Surrogate-model predictions for known or invented materials (not simulated directly).

1. SnCsAs in P63mc, No. 186, point defect Sn_As: ML-HSE06 (remark: further charges may be stable) E(+1/0) - E_VBM 0.01 eV
2. Ba3SrZn2W2O12 in R3m, Nd on Sr's site: ML-HSE06 (remark: further charges may be stable; 4f levels left out) E(+1/0) - E_VBM 3.92 eV
3. Al4Ge3O12 in P1, No. 1, point defect Cl_O: ML-r2SCAN with HSE06 band edges (remark: further charges may be stable) E(+1/0) - E_VBM 4.68 eV
4. MgAl2SiC3 in Pbca, interstitial Al: ML-HSE06 (remark: further charges may be stable) E(+1/0) - E_VBM 2.55 eV